Estimates from a network trained on simulations for known or invented materials (not simulated directly)

| crystal | theory | remark | result |
|---|---|---|---|
| LaAlO3/AgNbO3 on NdGaO3(001) | an ML model of a dielectric-dependent hybrid + SOC | this method failed a lab check | conduction band offset of AgNbO3 with respect to LaAlO3 -2.5 eV |
| LaGa0.5Lu0.5O3/BaSn0.25Ti0.75O3 interface (substrate: CaSnO3(001)) | an ML model of a dielectric-dependent hybrid + SOC | this method failed a lab check | conduction band offset of BaSn0.25Ti0.75O3 with respect to LaGa0.5Lu0.5O3 -3.4 eV |
| β-Al0.75Ga1.25O3/β-AlGaO3 on β-Al0.25Ga1.75O3(−201) | an ML model of a dielectric-dependent hybrid + SOC | this method failed a lab check | conduction band offset of β-AlGaO3 with respect to β-Al0.75Ga1.25O3 0.3 eV |
| silver niobate/K0.5Ag0.5NbO3 interface (substrate: BaSnO3(001)) | an ML model of a dielectric-dependent hybrid + SOC | this method failed a lab check | conduction band offset of K0.5Ag0.5NbO3 with respect to AgNbO3 0.1 eV |
| Sr0.5Pb0.5TiO3/La0.5Y0.5ScO3 on Ba0.5Pb0.5TiO3(001) | an ML model of a dielectric-dependent hybrid + SOC | this method failed a lab check | conduction band offset of La0.5Y0.5ScO3 with respect to Sr0.5Pb0.5TiO3 2.8 eV |
| YAl0.25Lu0.75O3/silver tantalate interface (substrate: LaGaO3(001)) | an ML model of a dielectric-dependent hybrid + SOC | this method failed a lab check | conduction band offset of AgTaO3 with respect to YAl0.25Lu0.75O3 -3.0 eV |
| LaAl0.25Sc0.75O3/KNb0.25Sb0.75O3 interface (substrate: Ca0.5Pb0.5Zr0.5Ge0.5O3(001)) | an ML model of a dielectric-dependent hybrid + SOC | this method failed a lab check | conduction band offset of KNb0.25Sb0.75O3 with respect to LaAl0.25Sc0.75O3 -3.7 eV |
| LaAl0.25In0.75O3/KTa0.5Nb0.5O3 interface (substrate: LaAl0.75In0.25O3(001)) | an ML model of a dielectric-dependent hybrid + SOC | this method failed a lab check | conduction band offset of KTa0.5Nb0.5O3 with respect to LaAl0.25In0.75O3 -2.4 eV |
| strontium stannate/potassium tantalate interface (substrate: KTaO3(001)) | an ML model of a dielectric-dependent hybrid + SOC | this method failed a lab check | conduction band offset of KTaO3 with respect to SrSnO3 -0.3 eV |
| sodium antimonate/Na0.5Ag0.5SbO3 interface (substrate: Sr0.5Pb0.5Hf0.75Ti0.25O3(001)) | an ML model of a dielectric-dependent hybrid + SOC | this method failed a lab check | conduction band offset of Na0.5Ag0.5SbO3 with respect to NaSbO3 -0.3 eV |
| potassium niobate/K0.5Ag0.5NbO3 interface (substrate: La0.5Bi0.5In0.5Lu0.5O3(001)) | an ML model of a dielectric-dependent hybrid + SOC | this method failed a lab check | conduction band offset of K0.5Ag0.5NbO3 with respect to KNbO3 0.0 eV |
| Sr0.5Pb0.5ZrO3/LaIn0.25Y0.75O3 interface (substrate: CaZrO3(001)) | an ML model of a dielectric-dependent hybrid + SOC | this method failed a lab check | conduction band offset of LaIn0.25Y0.75O3 with respect to Sr0.5Pb0.5ZrO3 1.6 eV |
| AgTaO3/BiAl0.25Sc0.75O3 on SrTiO3(001) | an ML model of a dielectric-dependent hybrid + SOC | this method failed a lab check | conduction band offset of BiAl0.25Sc0.75O3 with respect to AgTaO3 0.4 eV |
| calcium hafnate/KNb0.5Sb0.5O3 interface (substrate: Ba0.5Ca0.5HfO3(001)) | an ML model of a dielectric-dependent hybrid + SOC | this method failed a lab check | conduction band offset of KNb0.5Sb0.5O3 with respect to CaHfO3 -2.4 eV |
| β-Al0.5In0.5GaO3/β-Ga2O3 interface (substrate: β-In0.25Ga1.75O3(001)) | an ML model of a dielectric-dependent hybrid + SOC | this method failed a lab check | conduction band offset of β-Ga2O3 with respect to β-Al0.5In0.5GaO3 -0.1 eV |
| β-Al1.5In0.5O3/β-In0.25Ga1.75O3 interface (substrate: β-AlIn0.5Ga0.5O3(001)) | an ML model of a dielectric-dependent hybrid + SOC | this method failed a lab check | conduction band offset of β-In0.25Ga1.75O3 with respect to β-Al1.5In0.5O3 -0.9 eV |
| K0.5Na0.5Ta0.75Nb0.25O3/barium titanate interface (substrate: BiAl0.25Sc0.75O3(001)) | an ML model of a dielectric-dependent hybrid + SOC | this method failed a lab check | conduction band offset of BaTiO3 with respect to K0.5Na0.5Ta0.75Nb0.25O3 -0.1 eV |
| K0.5Ag0.5NbO3/PbZr0.5Ti0.5O3 on PbSnO3(001) | an ML model of a dielectric-dependent hybrid + SOC | this method failed a lab check | conduction band offset of PbZr0.5Ti0.5O3 with respect to K0.5Ag0.5NbO3 1.0 eV |
| CaSn0.75Ti0.25O3/CaZrO3 on BiScO3(001) | an ML model of a dielectric-dependent hybrid + SOC | this method failed a lab check | conduction band offset of CaZrO3 with respect to CaSn0.75Ti0.25O3 1.0 eV |
| SrZr0.5Sn0.5O3/BaZr0.75Sn0.25O3 on Ba0.5Pb0.5HfO3(001) | an ML model of a dielectric-dependent hybrid + SOC | this method failed a lab check | conduction band offset of BaZr0.75Sn0.25O3 with respect to SrZr0.5Sn0.5O3 -0.7 eV |
| β-AlIn0.25Ga0.75O3/β-Al0.5In0.25Ga1.25O3 interface (substrate: β-Al1.5In0.25Ga0.25O3(010)) | an ML model of a dielectric-dependent hybrid + SOC | this method failed a lab check | conduction band offset of β-Al0.5In0.25Ga1.25O3 with respect to β-AlIn0.25Ga0.75O3 -0.4 eV |
| BiLuO3/Ba0.5Pb0.5ZrO3 interface (substrate: LaSc0.5In0.5O3(001)) | an ML model of a dielectric-dependent hybrid + SOC | this method failed a lab check | conduction band offset of Ba0.5Pb0.5ZrO3 with respect to BiLuO3 0.3 eV |
| PbHf0.25Ti0.75O3/calcium stannate interface (substrate: PbTiO3(001)) | an ML model of a dielectric-dependent hybrid + SOC | this method failed a lab check | conduction band offset of CaSnO3 with respect to PbHf0.25Ti0.75O3 0.8 eV |
| SrSn0.5Ti0.5O3/barium stannate interface (substrate: LaScO3(001)) | an ML model of a dielectric-dependent hybrid + SOC | this method failed a lab check | conduction band offset of BaSnO3 with respect to SrSn0.5Ti0.5O3 -1.9 eV |
| lead titanate/Ca0.5Pb0.5Sn0.5Ti0.5O3 interface (substrate: K0.5Ag0.5NbO3(001)) | an ML model of a dielectric-dependent hybrid + SOC | this method failed a lab check | conduction band offset of Ca0.5Pb0.5Sn0.5Ti0.5O3 with respect to PbTiO3 1.1 eV |
| β-Al1.5Ga0.5O3/β-Al0.5In0.25Ga1.25O3 interface (substrate: β-Al1.25Ga0.75O3(−201)) | an ML model of a dielectric-dependent hybrid + SOC | this method failed a lab check | conduction band offset of β-Al0.5In0.25Ga1.25O3 with respect to β-Al1.5Ga0.5O3 -1.1 eV |
| BaZr0.75Ti0.25O3/lead metastannate interface (substrate: La0.5Bi0.5ScO3(001)) | an ML model of a dielectric-dependent hybrid + SOC | this method failed a lab check | conduction band offset of PbSnO3 with respect to BaZr0.75Ti0.25O3 -0.6 eV |
| NaTaO3/BaZr0.25Ti0.75O3 on Ba0.5Pb0.5SnO3(001) | an ML model of a dielectric-dependent hybrid + SOC | this method failed a lab check | conduction band offset of BaZr0.25Ti0.75O3 with respect to NaTaO3 -0.4 eV |
| SrSn0.5Ti0.5O3/Ba0.5Sr0.5Zr0.75Sn0.25O3 interface (substrate: PrScO3(001)) | an ML model of a dielectric-dependent hybrid + SOC | this method failed a lab check | conduction band offset of Ba0.5Sr0.5Zr0.75Sn0.25O3 with respect to SrSn0.5Ti0.5O3 0.8 eV |
| β-AlGaO3/β-Al1.5Ga0.5O3 interface (substrate: β-Al0.75In0.5Ga0.75O3(010)) | an ML model of a dielectric-dependent hybrid + SOC | this method failed a lab check | conduction band offset of β-Al1.5Ga0.5O3 with respect to β-AlGaO3 0.4 eV |
| PbZr0.5Ti0.5O3/lanthanum scandate interface (substrate: PrScO3(001)) | an ML model of a dielectric-dependent hybrid + SOC | this method failed a lab check | conduction band offset of LaScO3 with respect to PbZr0.5Ti0.5O3 2.1 eV |
| YGaO3/lanthanum aluminate interface (substrate: LSAT(001)) | an ML model of a dielectric-dependent hybrid + SOC | this method failed a lab check | conduction band offset of LaAlO3 with respect to YGaO3 -0.5 eV |